## Zr2PtAl3 in R-3m, (10-11) surface
ML-r²SCAN results
specific surface energy: 1.92 J/m²

## BiScTe<sub>3</sub> in R3m
ML-r²SCAN+rVV10 results
bulk modulus B: 32.3 GPa

## Ag<sub>2</sub>In<sub>2</sub>TeSe<sub>3</sub> in C2, neutral silver vacancy, Ag-rich
ML-r²SCAN+rVV10 results
formation energy: 0.57 eV

## a-LaON (40.6 at.% La, 56.4 at.% O and 3 at.% N)
ML-r²SCAN+rVV10 results
remark: a learned potential made the glass
ΔE<sub>f</sub>: -3.52 eV atom⁻¹

## a-Al<sub>6</sub>C<sub>3</sub>H (mass density 2.381 g cm⁻³)
ML-r²SCAN results
remark: a learned potential made the glass
static dielectric constant: 13.7

## amorphous tantalum lanthanum oxide (Ta<sub>0.94</sub>La<sub>0.06</sub>O<sub>2.44</sub>)
ML-r²SCAN results
remark: a learned potential made the glass
static dielectric constant: 19.4

## Cd in Cu at 850 K
ML-r²SCAN results
GB segregation free energy: -0.49 eV

## Cu(111) on Al-ended AlB2(0001) (aluminium diboride structure)
ML-r²SCAN+rVV10 results
remark: this method failed a lab check
interface separation energy: 3.09 J/m²